Within ML-r2SCAN+rVV10 with HSE06 band edges, KLaS2 (10-14) with an AuZn (110) overlayer, fit 4 (remark: this method failed a lab check) is found to have a ΦBn of 1.1 eV.
amorphous Ge23As30Te47 was studied in ML-r2SCAN with HSE06's shift (remark: a learned potential made the glass; this method failed a lab check), where its estimated Eg (Tauc) equals 0.6 eV.
amorphous Sc2Si2O7 on GaN was studied in ML-r2SCAN with hybrid band edges (remark: a learned potential made the glass; this method failed a lab check), where its conduction band discontinuity (Sc2Si2O7 minus GaN) equals 3.0 eV.
Zr6Ni18CuZn14 [Pm-3] was studied in ML-r2SCAN, where its elastic shear modulus equals 60 GPa.
Within ML-r2SCAN+rVV10, the (0001) surface of CuAs2SeS [R-3m] is found to have a surface energy per unit area of 0.2 J m-2.
Within ML-HSE06 + SOC, InAs0.8125Sb0.1875/In0.25Al0.75As0.75Sb0.25 on GaSb(001) (remark: this method failed a lab check) is found to have a band offset CBM(In0.25Al0.75As0.75Sb0.25) − CBM(InAs0.8125Sb0.1875) of 1.0 eV.
Within ML-r2SCAN with HSE06 band edges, the La_Ca defect in CaGeO3 [Pnma] (remark: further charges may be stable) is found to have a charge-state transition level (+1/0) referenced to the VBM of 3.9 eV.
The (010) surface of AgZnInS3 [Cm] (from the bulk band edges) was studied in ML-r2SCAN, where its IP equals 5.6 eV.
the interface between Ni (111) and layered boron nitride-structured BN (0001) was studied in ML-r2SCAN+rVV10 with HSE06 band edges, where its ΦBn equals 3.1 eV.
Within ML-r2SCAN+rVV10, AgCdHgAlSe4 [I-4] is found to have an elastic shear modulus of 15 GPa.
Within ML-r2SCAN, the (1 1 2) facet of CaSbP [Pnma] is found to have a work function Φ of 4.0 eV.
A dilute Ag solute in Hf [Im-3m] was studied in ML-r2SCAN, where its enthalpy of dissolution of the solute from its elemental form equals 0.3 eV.
Within ML-r2SCAN+rVV10, MgNbBON glass (43.3 at.% Mg, 3.4 at.% Nb, 1.9 at.% B, 44.7 at.% O and 6.7 at.% N) (remark: a learned potential made the glass) is found to have a ΔEf of -2.6 eV atom⁻¹.
GaAs (111)B with a HfTe2 (0001) overlayer, fit 3 was studied in ML-r2SCAN+rVV10 with HSE06 band edges (remark: this method failed a lab check), where its ΦBn equals 1.5 eV.
Within ML-r2SCAN with HSE06 band edges, the N_O defect in NbO(AsO4) [P4/n] (remark: further charges may be stable) is found to have a charge-state transition level (0/-1) referenced to the VBM of 2.2 eV.
Ba3Ir deposited on Al2O3 was studied in ML-r2SCAN (remark: a learned potential made the glass; this method failed a lab check), where its eWF equals 3.2 eV.
perovskite TlCrO3 was studied in ML-r2SCAN+U and HSE06, where its high-frequency dielectric constant equals 6.4.
Within ML-r2SCAN+rVV10, K3Sb3H6Cl8F16 [C2/m] is found to have an effective mass of a hole (m*h) of 14 m_0.
ZrPb2O4 [P2_1/c] was studied in ML-r2SCAN+rVV10, where its bulk modulus K equals 43 GPa.
Within an ML model of the study of a defect (r2SCAN+rVV10, against HSE06's band edges), the Fe_Mg defect in MgC20P2F28 [P-1] (remark: further charges may be stable) is found to have a ΔEf of the defect at midgap under optimal growth conditions for its formation of 0.4 eV.
a Mg (10-11)/HfGeO4 (001) stack was studied in ML-r2SCAN+rVV10 (remark: this method failed a lab check), where its separation work equals 1.6 J m-2.
Within ML-r2SCAN+U, RbMnO2 [P-1] is found to have a bulk modulus K of 50 GPa.
Within ML-r2SCAN, K3Ta3O6(BO3)2 [P31m] is found to have a bulk modulus K of 142 GPa.
Within ML-r2SCAN+U, ScU2V4InW2O20 [P-3m1] is found to have a high-frequency dielectric constant of 6.1.